{"formula": "Ti3Ba–alumina interface", "xc": "ML-r2SCAN", "remark": "a learned potential made the glass", "unrelaxed work of separation [J m-2]": 2.2}
{"formula": "AsPdY", "sg": "P-62m, hexagonal", "xc": "ML-r2SCAN", "bulk resistivity at room temperature [micro-ohm cm]": 68}